According to ML-r2SCAN, the MnPt₅Ge(110) surface (space group P4/mmm, No. 123) has an electron work function of 5.0 eV.
According to ML-r2SCAN, the Cu₂ZnGe₂(0001) surface (space group P6₃/mmc, No. 194) has an electron work function of 4.6 eV.